- ScPd<sub>3</sub> contact on Si(100): ML-r²SCAN with HSE06 band edges (remark: this method failed a lab check) n-type Schottky barrier 0.47 eV
- CaFe2O4-type BaLa<sub>2</sub>O<sub>4</sub>: ML-r2SCAN meta-GGA low-frequency dielectric constant 29.3
- AgTaO<sub>3</sub>/Sr<sub>0.5</sub>Pb<sub>0.5</sub>Sn<sub>0.75</sub>Ti<sub>0.25</sub>O<sub>3</sub> grown on CaZrO<sub>3</sub>(001): an ML model of a dielectric-dependent hybrid with spin–orbit coupling (remark: this method failed a lab check) E<sub>v</sub>(AgTaO<sub>3</sub>) - E<sub>v</sub>(Sr<sub>0.5</sub>Pb<sub>0.5</sub>Sn<sub>0.75</sub>Ti<sub>0.25</sub>O<sub>3</sub>) -0.09 eV
- a-Si<sub>26.6</sub>Mg<sub>6.1</sub>B<sub>3.2</sub>O<sub>64.1</sub>: ML-r²SCAN+rVV10 (remark: a learned potential made the glass) modulus of elasticity 67 GPa
- manganese(II) metasilicate (MnSiO<sub>3</sub>) [C2/c]: ML-HSE06 hybrid DFT estimated bandgap energy 4.20 eV
- Ba<sub>2</sub>Sr<sub>4</sub>Mg<sub>2</sub>ZnSb<sub>9</sub> [P4/mmm]: ML-r2SCAN meta-GGA free-carrier plasma frequency 3.98 eV
- Ti<sub>3</sub>Si<sub>3</sub>Mo<sub>6</sub>C<sub>7</sub>(01-1) surface [P1]: ML-r²SCAN+rVV10 workfunction 4.28 eV
- crystalline Ti<sub>3</sub>Hf/HfO<sub>2</sub>, interfacial oxygen 7 nm⁻²: ML-r2SCAN meta-GGA (remark: a learned potential made the glass) ideal work of separation with unrelaxed surfaces 3.34 J/m²
- GaAsSb (Sb content 93.75%)/Zn<sub>0.875</sub>Cd<sub>0.125</sub>S<sub>0.125</sub>Te<sub>0.875</sub> grown on GaSb(001): ML-HSE06 with spin–orbit coupling (remark: this method failed a lab check) E<sub>c</sub>(Zn<sub>0.875</sub>Cd<sub>0.125</sub>S<sub>0.125</sub>Te<sub>0.875</sub>) - E<sub>c</sub>(GaAs<sub>0.0625</sub>Sb<sub>0.9375</sub>) 0.43 eV
- Sn<sub>3</sub>Po(SeO<sub>3</sub>)<sub>8</sub> [P-1]: ML-HSE06 hybrid DFT estimated bandgap energy 4.23 eV
- lead zirconium tin selenide PbZr<sub>2</sub>SnSe<sub>6</sub> [P2<sub>1</sub>], V<sub>Zr</sub>: ML-r²SCAN with HSE06 band edges (remark: further charges may be stable) trap level E<sub>t</sub> − E<sub>v</sub> (0/−) 0.07 eV
- a-Si<sub>22.3</sub>B<sub>8.6</sub>Al<sub>2.9</sub>Ca<sub>2.2</sub>O<sub>64</sub>: ML-r²SCAN+rVV10 (remark: a learned potential made the glass) density ρ 2.22 g/cm^3
- Ta<sub>4</sub>PtRu<sub>5</sub> intermetallic [P4/mmm]: ML-r2SCAN meta-GGA free-carrier plasma frequency 4.02 eV
- MnBr3 [Fddd], (111) surface: ML-r2SCAN meta-GGA OH adsorption energy (r2SCAN) 1.50 eV
- olivine-type calcium thiosilicate, Sm<sub>Ca</sub>: ML-HSE06 hybrid DFT (remark: further charges may be stable; 4f levels left out) trap level E<sub>t</sub> − E<sub>v</sub> (+/0) 3.45 eV
- amorphous Si53La35Y12 oxynitride with 33% N: ML-HSE06 hybrid DFT (remark: a learned potential made the glass) estimated gap with tail states 4.23 eV